A fitted model's guesses for materials that may not exist (not calculations)

ML-HSE06+SOC run on junction between Cd0.3125Mg0.6875S0.5625Te0.4375 and InxAl1−xAs (x = 0.5625) on a (110) GaSb substrate (remark: this method failed a lab check) finished: band offset VBM(Cd0.3125Mg0.6875S0.5625Te0.4375) − VBM(In0.5625Al0.4375As) = -0.8 eV
ML-HSE06+SOC run on junction between InxGa1−xSb (x = 0.5) and GaAs1−xSbx (x = 0.6875) on a (001) InP substrate (remark: this method failed a lab check) finished: band offset VBM(In0.5Ga0.5Sb) − VBM(GaAs0.3125Sb0.6875) = 0.4 eV
ML-HSE06+SOC run on junction between In0.125Al0.875As0.0625P0.9375 and InAs0.125P0.5625Sb0.3125 on a (001) In0.25Al0.75As substrate (remark: this method failed a lab check) finished: band offset VBM(In0.125Al0.875As0.0625P0.9375) − VBM(InAs0.125P0.5625Sb0.3125) = -1.1 eV
ML-HSE06+SOC run on junction between InxGa1−xAs (x = 0.125) and AlxGa1−xAs (x = 0.0625) on a (001) In0.625Al0.375As substrate (remark: this method failed a lab check) finished: band offset VBM(In0.125Ga0.875As) − VBM(Al0.0625Ga0.9375As) = 0.0 eV
ML-HSE06+SOC run on In0.5625Al0.4375As0.875Sb0.125/InSb on Al0.8125Ga0.1875Sb(001) (remark: this method failed a lab check) finished: band offset VBM(In0.5625Al0.4375As0.875Sb0.125) − VBM(InSb) = -0.8 eV
ML-HSE06+SOC run on junction between InxGa1−xAs (x = 0.25) and AlAs1−xPx (x = 0.6875) on a (001) GaAs substrate (remark: this method failed a lab check) finished: band offset VBM(In0.25Ga0.75As) − VBM(AlAs0.3125P0.6875) = 0.9 eV
ML-HSE06+SOC run on AlAs0.8125Sb0.1875/ZnS0.375Se0.625 on GaP0.9375Sb0.0625(001) (remark: this method failed a lab check) finished: band offset VBM(AlAs0.8125Sb0.1875) − VBM(ZnS0.375Se0.625) = 1.2 eV
ML-HSE06+SOC run on In0.5Ga0.5As/AlAs0.375Sb0.625 on InP(001) (remark: this method failed a lab check) finished: band offset VBM(In0.5Ga0.5As) − VBM(AlAs0.375Sb0.625) = -0.1 eV
ML-HSE06+SOC run on junction between AlAs and GaAs1−xPx (x = 0.6875) on a (110) InP substrate (remark: this method failed a lab check) finished: band offset VBM(AlAs) − VBM(GaAs0.3125P0.6875) = -0.4 eV
ML-HSE06+SOC run on junction between MgS1−xSex (x = 0.5625) and Al0.3125Ga0.6875As0.375Sb0.625 on a (001) InP substrate (remark: this method failed a lab check) finished: band offset VBM(MgS0.4375Se0.5625) − VBM(Al0.3125Ga0.6875As0.375Sb0.625) = -2.4 eV
ML-HSE06+SOC run on junction between Si1−xSnx (x = 0.125) and InxAl1−xSb (x = 0.5625) on a (001) GaAs substrate (remark: this method failed a lab check) finished: band offset VBM(Si0.875Sn0.125) − VBM(In0.5625Al0.4375Sb) = -0.9 eV
ML-HSE06+SOC run on Al0.125Ga0.875P0.375Sb0.625/MgS on GaAs0.5625Sb0.4375(001) (remark: this method failed a lab check) finished: band offset VBM(Al0.125Ga0.875P0.375Sb0.625) − VBM(MgS) = 2.5 eV
ML-HSE06+SOC run on Si0.75Ge0.25/Si0.1875Ge0.8125 on GaAs(110) (remark: this method failed a lab check) finished: band offset VBM(Si0.75Ge0.25) − VBM(Si0.1875Ge0.8125) = -0.3 eV
ML-HSE06+SOC run on junction between Al0.125Ga0.875As0.1875Sb0.8125 and In0.625Ga0.375As0.5P0.5 on a (001) GaAs substrate (remark: this method failed a lab check) finished: band offset VBM(Al0.125Ga0.875As0.1875Sb0.8125) − VBM(In0.625Ga0.375As0.5P0.5) = 1.0 eV
ML-HSE06+SOC run on junction between In0.25Al0.75As0.9375P0.0625 and GaAs1−xPx (x = 0.0625) on a (001) Si substrate (remark: this method failed a lab check) finished: band offset VBM(In0.25Al0.75As0.9375P0.0625) − VBM(GaAs0.9375P0.0625) = -0.3 eV
ML-HSE06+SOC run on junction between InxGa1−xAs (x = 0.9375) and GaAs1−xSbx (x = 0.5625) on a (001) In0.875Al0.125As substrate (remark: this method failed a lab check) finished: band offset VBM(In0.9375Ga0.0625As) − VBM(GaAs0.4375Sb0.5625) = -0.4 eV